Output of a DFT surrogate for real and hypothetical materials (not first-principles results).

SnAlCaH in P3m1 / ML-r2SCAN / effective mass of electrons in the (001) plane 0.29 m_0
La3AlNi8 in R3m / ML-r2SCAN / 33 component of the elastic stiffness tensor in Voigt notation 167 GPa
Al$_{3}$Au$_{2}$Sr$_{2}$ in C2/m / ML-r2SCAN / imaginary part of the interband dielectric function at 1 eV 29.0
SnPt$_{2}$PdMg$_{2}$Sc$_{2}$ in P$\bar{4}$m2 / ML-r2SCAN / CIELAB lightness L* 74.9